Machine-learning estimates for known or invented materials.

ML-r2SCAN+rVV10 run on C32H30Mn2N2O10 [P-1, no. 2] finished: conduction-band effective mass = 5.8 m_e
ML-r2SCAN meta-GGA run on strontium metaantimonate [P63/mcm, no. 193], (10-12) surface plane, from the bulk band edges finished: ionization potential = 7.92 eV
ML-r2SCAN meta-GGA run on Y2ZrNbGa2Pt11 [P4/mmm, no. 123] finished: modulus of rigidity (G) = 78 GPa
ML-r2SCAN+rVV10 run on cesium tetrathioarsenate [Pnma, no. 62] finished: K0 = 17.1 GPa
ML-r2SCAN+rVV10 run on glassy Hf0.5Zr0.37La0.13Ox (remark: a learned potential made the glass) finished: gravimetric density = 7.55 g/cc
ML-r2SCAN+rVV10 with HSE06 band edges run on Fm-3m NaCl(110) on R3m GeTe(11-20) finished: VBO (NaCl relative to GeTe) = -3.42 eV
ML-r2SCAN+rVV10 with HSE06 band edges run on Im-3m W(110) on Ama2 Sr2SnS4(010) (remark: this method failed a lab check) finished: barrier height ΦBn = 1.02 eV
ML-r2SCAN meta-GGA run on amorphous Si74W26 oxynitride with 32% N (remark: a learned potential made the glass) finished: static dielectric constant = 7.21
ML-HSE06 hybrid DFT run on glassy Ge–Sb–S (6 at.% Ge, 6 at.% Sb and 88 at.% S) (remark: a learned potential made the glass) finished: predicted Eg excluding tail states = 2.87 eV
ML-r2SCAN+D3 run on glassy Ge–Si–As–Se (26 at.% Ge, 13 at.% Si, 30 at.% As and 31 at.% Se) (remark: a learned potential made the glass) finished: form. energy = -0.06 eV per atom
ML-r2SCAN meta-GGA run on β-Ga2O3 (001) with a La overlayer finished: areal energy density of the interface = -6.00 J m-2
ML-r2SCAN+rVV10 run on C6H8N10O10 [P-1, no. 2] finished: K0 = 20.7 GPa
ML-DD-r2SCANH with spin-orbit coupling run on Lu2Cu6Si3S13 [C2/c] finished: predicted band-gap energy = 2.60 eV
ML-r2SCAN meta-GGA run on non-crystalline Ni–Ga–P (61 at.% Ni, 20 at.% Ga and 19 at.% P) (remark: a learned potential made the glass) finished: energy of formation from the elements = -0.36 eV per atom
ML-r2SCAN+rVV10 run on glassy Si0.69Al0.24P0.07Ox (remark: a learned potential made the glass) finished: gravimetric density = 2.32 g/cc
ML-r2SCAN+U run on C14H16O3 [P21/m, no. 11], (10-2) surface plane, from the bulk band edges finished: ionization potential = 5.46 eV
ML-r2SCAN with HSE06's shift run on glassy Ge–As–Se (45 at.% Ge, 16 at.% As and 39 at.% Se) (remark: a learned potential made the glass; this method failed a lab check) finished: predicted Tauc optical gap = 0.74 eV
ML-r2SCAN+rVV10 run on glassy NbSiOx (Nb:Si = 83:17) (remark: a learned potential made the glass) finished: elastic modulus (E) = 62 GPa
ML-r2SCAN meta-GGA run on silicon dioxide [Cmcm, no. 63], (001) surface plane finished: ionization potential = 8.00 eV
ML-HSE06 hybrid DFT run on Ca2InFeO5 [Imma, no. 74], (110) surface plane, from the bulk band edges finished: ionization potential = 4.86 eV
an ML model of the study of a defect (r2SCAN+rVV10, against HSE06's band edges, with one trapped carrier's self-interaction removed) run on Cs2PbO2 [P-1, no. 2], Tb on the Pb site (remark: further charges may be stable) finished: defect formation energy E_f (EF at midgap, most favorable chemical potentials) = 1.54 eV
ML-r2SCAN meta-GGA run on La3NiGaS7 [P63, no. 173] (remark: without LO-TO splitting) finished: highest optical phonon frequency at Γ = 381 cm-1
ML-r2SCAN+rVV10 with HSE06 band edges run on Fm-3m Ni(111) on P-3m1 BaMg2P2(10-11), fit 3 (remark: this method failed a lab check) finished: barrier height ΦBn = 0.22 eV
ML-r2SCAN meta-GGA run on Sc4SiC2Bi [P-6m2, no. 187] finished: room-temperature resistivity = 19.7 μΩ-cm